Hf2Au4Cu3 (C2/m)
functional: ML-r2SCAN
optical absorption per unit volume of a small spherical particle in water between 400 and 700 nm: 14.6 μm²/μm³

Am6C2NSe3 (C2/m)
functional: ML-r2SCAN
optical absorption per unit volume of a small spherical particle in water between 400 and 700 nm: 11.3 μm²/μm³